DyRh2Al in Fm-3m by ML-r²SCAN → elastic constant (C12) 112 GPa
Ge1 Hf2 S1 V4 in P-6m2 by ML-r²SCAN → highest plasma frequency 2.48 eV
Rb6 S4 Sc1 in P6_3mc by ML-r2SCAN+rVV10 → interband ε2 (3 eV) 0.326
H4 Zr1 in P4_2/m by ML-r²SCAN → strongest infrared line's intensity 3345 km/mol